Surrogate-model predictions

Compound & Functional & Remark & W_sep [J m-2] \\
\hline
Pm-3m TbMg(110) on Pm-3m KMgH3(100) & estimated r²SCAN+rVV10 & this method failed a lab check: work of separation & 0.7 \\
yttrium oxyfluoride (0001)–silver(111) interface & estimated r²SCAN+rVV10 & this method failed a lab check: a work of adhesion's change between two substrates & 0.5 \\
film of Nb3Si2(110) on CuPN2(110) & estimated r²SCAN+rVV10 & this method failed a lab check: work of separation & 3.7 \\
Fd-3m Ti2C(100) on P63/mmc LaSeF(10-10) & estimated r²SCAN+rVV10 & this method failed a lab check: work of separation & 1.1 \\